# Values estimated by a neural network for real and hypothetical materials (not simulated directly)

Ra2YPaP4 (P2/m) by ML-r2SCAN + spin-orbit coupling => coefficient α of the linear-in-k spin splitting in the conduction band 0.0000 eV Å
tetragonal Sr$_{2}$Sn$_{3}$PbSe$_{2}$O$_{14}$ (#82) by ML-r2SCAN + spin-orbit coupling => coefficient α of the linear-in-k spin splitting in the conduction band 0.1269 eV Å
monoclinic Ca$_{2}$ScUS$_{6}$ (#14) by ML-r2SCAN + spin-orbit coupling => coefficient α of the linear-in-k spin splitting in the conduction band 0.0000 eV Å
orthorhombic CaSeO$_{3}$ (#62) by ML-r2SCAN + spin-orbit coupling => coefficient α of the linear-in-k spin splitting in the conduction band 0.0000 eV Å
InPoBr (P21/c) by ML-r2SCAN + spin-orbit coupling => coefficient α of the linear-in-k spin splitting in the conduction band 0.0000 eV Å
monoclinic TlSiB$_{2}$SbO$_{7}$ (#6) by ML-r2SCAN + spin-orbit coupling => coefficient α of the linear-in-k spin splitting in the conduction band 0.2469 eV Å
GeMnO3 (Pm-3m) by ML-r2SCAN + spin-orbit coupling => coefficient α of the linear-in-k spin splitting in the conduction band 0.0000 eV Å
Ba2HgS3 (Pnma) by ML-r2SCAN + spin-orbit coupling => coefficient α of the linear-in-k spin splitting in the conduction band 0.0000 eV Å
(H3O)AsN6 (P2) by ML-r2SCAN + spin-orbit coupling => coefficient α of the linear-in-k spin splitting in the conduction band 0.0810 eV Å
C11H14AuBr4NOV (P-1) by ML-r2SCAN + spin-orbit coupling => coefficient α of the linear-in-k spin splitting in the conduction band 0.0000 eV Å
Cs2Rb3ReO6 (C2/m) by ML-r2SCAN + spin-orbit coupling => coefficient α of the linear-in-k spin splitting in the conduction band 0.0000 eV Å
rhombohedral Rb$_{4}$ZnCl$_{6}$ (#167) by ML-r2SCAN + spin-orbit coupling => coefficient α of the linear-in-k spin splitting in the conduction band 0.0000 eV Å
monoclinic C$_{4}$H$_{12}$F$_{10}$P$_{2}$Hf$_{2}$ (#14) by ML-r2SCAN + spin-orbit coupling => coefficient α of the linear-in-k spin splitting in the conduction band 0.0000 eV Å
cubic InBiO$_{3}$ (#221) by ML-r2SCAN + spin-orbit coupling => coefficient α of the linear-in-k spin splitting in the conduction band 0.0000 eV Å
tetragonal SrAg$_{2}$O$_{4}$ (#88) by ML-r2SCAN + spin-orbit coupling => coefficient α of the linear-in-k spin splitting in the conduction band 0.0000 eV Å
orthorhombic SrBiCuTe$_{3}$ (#62) by ML-r2SCAN + spin-orbit coupling => coefficient α of the linear-in-k spin splitting in the conduction band 0.0000 eV Å
B2 Se4 Zn1 (C2/c) by ML-r2SCAN + spin-orbit coupling => coefficient α of the linear-in-k spin splitting in the conduction band 0.0000 eV Å
tetragonal GdBiOS$_{2}$ (#129) by ML-r2SCAN + spin-orbit coupling => coefficient α of the linear-in-k spin splitting in the conduction band 0.0000 eV Å
monoclinic K$_{3}$Sc$_{3}$Bi$_{2}$Te$_{6}$S$_{4}$ (#12) by ML-r2SCAN + spin-orbit coupling => coefficient α of the linear-in-k spin splitting in the conduction band 0.0000 eV Å
orthorhombic CdTe$_{2}$Br$_{5}$ (#18) by ML-r2SCAN + spin-orbit coupling => coefficient α of the linear-in-k spin splitting in the conduction band 0.1997 eV Å
trigonal Pr(NO$_{3}$)(SeO$_{3}$) (#149) by ML-r2SCAN + spin-orbit coupling => coefficient α of the linear-in-k spin splitting in the conduction band 0.0645 eV Å
K2Ca2USe6 (C2/m) by ML-r2SCAN + spin-orbit coupling => coefficient α of the linear-in-k spin splitting in the conduction band 0.0000 eV Å
monoclinic Nd$_{12}$Bi$_{3}$Te$_{18}$AuS$_{6}$ (#4) by ML-r2SCAN + spin-orbit coupling => coefficient α of the linear-in-k spin splitting in the conduction band 0.4546 eV Å
orthorhombic Ba$_{4}$AlNbO$_{8}$ (#65) by ML-r2SCAN + spin-orbit coupling => coefficient α of the linear-in-k spin splitting in the conduction band 0.0000 eV Å
monoclinic CsYGe$_{2}$O$_{6}$ (#14) by ML-r2SCAN + spin-orbit coupling => coefficient α of the linear-in-k spin splitting in the conduction band 0.0000 eV Å
Ba2I3Cl (C2/m) by ML-r2SCAN + spin-orbit coupling => coefficient α of the linear-in-k spin splitting in the conduction band 0.0000 eV Å
monoclinic Eu$_{3}$PuGe$_{9}$H$_{10}$N$_{4}$Cl$_{2}$ (#11) by ML-r2SCAN + spin-orbit coupling => coefficient α of the linear-in-k spin splitting in the conduction band 0.0000 eV Å
Br4 Cl2 Na2 Th1 (P4_2/mnm) by ML-r2SCAN + spin-orbit coupling => coefficient α of the linear-in-k spin splitting in the conduction band 0.0000 eV Å
YS2I2 (C2/m) by ML-r2SCAN + spin-orbit coupling => coefficient α of the linear-in-k spin splitting in the conduction band 0.0000 eV Å
monoclinic Cs$_{5}$InBr$_{6}$ (#12) by ML-r2SCAN + spin-orbit coupling => coefficient α of the linear-in-k spin splitting in the conduction band 0.0000 eV Å
monoclinic LaSnF$_{5}$ (#15) by ML-r2SCAN + spin-orbit coupling => coefficient α of the linear-in-k spin splitting in the conduction band 0.0000 eV Å
orthorhombic GeSO$_{4}$ (#62) by ML-r2SCAN + spin-orbit coupling => coefficient α of the linear-in-k spin splitting in the conduction band 0.0000 eV Å